Machine-learning estimates, not calculations

Task: estimate the estimated HSE06 result for Ga-vacancy-assisted migration of Ga-site Ta in GaP (-4 charge state).
Answer: migration barrier 2.28 eV